Estimated by a model fitted to DFT

Compound & Symmetry & System & Theory & Result \\
\hline
alpha-GaN & - & Be_{Ga}-Hf_{Ga} complex & ML-predicted HSE06 & association energy (n-type limit, EF = Ec, positive = bound) 0.59 eV \\
bixbyite In2O3 & Ia-3 & B_{In}-Cl_{O} complex & ML-estimated HSE06 & association energy (neutral defects, positive = bound) 0.91 eV \\
α-quartz SiO2 & - & Na_{Si}-K_{i} complex & surrogate HSE06 & association energy ((Na_{Si}–K_{i}) (q = +1) formed from Na_{Si} (q = 0) + K_{i} (q = +1), positive = bound) 1.72 eV \\
ZB GaAs & - & Cd_{Ga}-Cd_{Ga} complex & ML-HSE06 & association energy ((Cd_{Ga}–Cd_{Ga}) (q = -2) formed from Cd_{Ga} (q = -1) + Cd_{Ga} (q = -1), positive = bound) -0.34 eV \\
alpha-Al2O3 & R-3c & C on O's site next to Na on Al's site & ML-HSE06 & association energy ((C_{O}–Na_{Al}) (q = +5) formed from C_{O} (q = +6) + Na_{Al} (q = -1), positive = bound) 5.35 eV \\
InGaZnO4 & P2/m & Al_{In}-In_{O} complex, modeled as an ordered alloy & ML-estimated HSE06 & association energy ((Al_{In}–In_{O}) (q = -1) formed from Al_{In} (q = 0) + In_{O} (q = -1), positive = bound) 0.65 eV \\
GaSb-I & - & Y_{Ga}-H_{i} complex & surrogate HSE06 & association energy ((Y_{Ga}–H_{i}) (q = +1) formed from Y_{Ga} (q = 0) + H_{i} (q = +1), positive = bound) 0.27 eV \\
4H-SiC & - & B_{Si}-N_{i} complex & surrogate HSE06 & association energy ((B_{Si}–N_{i}) (q = -2) formed from B_{Si} (q = -1) + N_{i} (q = -1), positive = bound) 0.38 eV \\
monoclinic Ga2O3 & - & In_{Ga}-Li_{Ga} complex & ML-estimated HSE06 & association energy ((In_{Ga}–Li_{Ga}) (q = 0) formed from In_{Ga} (q = 0) + Li_{Ga} (q = 0), positive = bound) 0.08 eV \\
diamond (C) & - & Be_{C}-Cl_{i} complex & surrogate HSE06 & association energy (neutral defects, positive = bound) 6.03 eV \\
diamond-cubic Ge & - & C_{Ge}-Zn_{Ge} complex & surrogate HSE06 & association energy ((C_{Ge}–Zn_{Ge}) (q = -2) formed from C_{Ge} (q = 0) + Zn_{Ge} (q = -2), positive = bound) 0.4 eV \\
hexagonal La2O3 & P-3m1 & W_{La}-Y_{La} complex & ML-HSE06 & association energy ((W_{La}–Y_{La}) (q = +3) formed from W_{La} (q = +3) + Y_{La} (q = 0), positive = bound) 0.31 eV \\
monoclinic ZrO2 & P21/c & Sc on Zr's site next to interstitial O & ML-predicted HSE06 & association energy ((Sc_{Zr}–O_{i}) (q = +1) formed from Sc_{Zr} (q = -1) + O_{i} (q = +2), positive = bound) 0.83 eV \\
2H-AlN & - & C_{N}-K_{i} complex & ML-estimated HSE06 & association energy ((C_{N}–K_{i}) (q = +4) formed from C_{N} (q = +3) + K_{i} (q = +1), positive = bound) -0.42 eV \\
ferroelectric orthorhombic HfO2 & - & In_{Hf}-N_{O} complex & ML-estimated HSE06 & association energy ((In_{Hf}–N_{O}) (q = 0) formed from In_{Hf} (q = -1) + N_{O} (q = +1), positive = bound) 0.47 eV \\
rutile SnO2 & P42/mnm & Be_{Sn}-In_{Sn} complex & ML-predicted HSE06 & association energy (neutral defects, positive = bound) 1.07 eV \\
zircon-type ZrSiO4 & - & B_{Si}-Ba_{Zr} complex & ML-estimated HSE06 & association energy ((B_{Si}–Ba_{Zr}) (q = -2) formed from B_{Si} (q = -1) + Ba_{Zr} (q = -1), positive = bound) 0.72 eV \\
Si-I & - & complex of arsenic on a lattice site and vanadium at an interstitial site & ML-predicted HSE06 & association energy ((As_{Si}–vanadium_{i}) (q = +2) formed from As_{Si} (q = +1) + vanadium_{i} (q = +1), positive = bound) -0.27 eV \\